Output of a DFT surrogate for known or invented materials:

Calculations on a (101̄2) slab of RbCrMo₂O₈ (P3̄m1, #164) (from the bulk band edges) with ML-HSE06 yield an ionisation energy of 8.22 eV.
With ML-HSE06, we obtain for amorphous Si68Al29Sr3 oxynitride with 40% N (remark: a learned potential made the glass) an estimated Eg (with band tails) of 4.50 eV.
Calculations on the junction between AlAsP (62.5% P) and GaAs₀.₀₆₂₅P₀.₈₇₅Sb₀.₀₆₂₅, coherently strained to (001)-oriented InP with ML-HSE06 with spin–orbit coupling (remark: this method failed a lab check) yield a VBM of AlAs₀.₃₇₅P₀.₆₂₅ relative to GaAs₀.₀₆₂₅P₀.₈₇₅Sb₀.₀₆₂₅ of -0.59 eV.
With ML-r2SCAN+rVV10, we obtain for F-43m TiCoSb(100) on P4/mmm NbIr(110) (remark: this method failed a lab check) an interfacial work of separation of 3.95 J m-2.
Calculations on NiIr₃ (I4/mmm, #139) with ML-r2SCAN+rVV10 yield a B0 of 340 GPa.
With ML-HSE06, we obtain for Y2HfN3 (R-3m) an estimated energy gap of 0.00 eV.
Calculations on amorphous Ge₂₈Si₇Se₃₇Te₂₈ with ML-r2SCAN+D3 (remark: a learned potential made the glass) yield an estimated bandgap without tail states of 1.27 eV.
Calculations on amorphous Si₂₂Ge₈Se₇₀ with ML-r2SCAN+rVV10 (remark: a learned potential made the glass) yield a mass density of 3.52 g/cm3.
With ML-r2SCAN+rVV10 with HSE06 band edges, we obtain for trigonal Cs₂PtC₂ (112̄0) on a monoclinic Ga₂O₃ (100) substrate a VBM of Cs₂PtC₂ relative to Ga₂O₃ of 3.79 eV.
With ML-r2SCAN+rVV10, we obtain for a rhombohedral Y₂C (101̄4)/monoclinic As₂Te₃ (001) stack (remark: this method failed a lab check) an interfacial work of separation of 2.34 J m-2.
With ML-r²SCAN, we obtain for Zr₅Be₂Cr₂B₁₂ (Cmmm, #65) a ΔEf of -0.81 eV atom⁻¹.
Calculations on substitutional antimony on the tellurium site in Cs₂Te (P1, #1) (under the most favorable growth conditions for the defect) with ML-r2SCAN+rVV10 with HSE06 band edges (remark: further charges may be stable) yield a ΔHf (EF = E_VBM + Eg/2) of 0.63 eV.
Calculations on La₃SbO₃ (C2/m, #12) with ML-r²SCAN yield a hole effective mass of 0.42 m_e.
Calculations on TeV₂O₆ (C2/c, #15) with ML-r²SCAN (remark: without LO-TO splitting) yield a maximum zone-center phonon frequency (no LO-TO splitting) of 930 cm^-1.
Calculations on amorphous Ge₂₀Si₁₇Ga₄Te₅₉ with an ML model of a learned potential yield a mass density of 4.75 g/cm3.
With ML-HSE06, we obtain for V on Ga's site in BaGaAlTe4 (P4/nbm) (remark: further charges may be stable) a (0/-1) charge transition level above the VBM of 1.50 eV.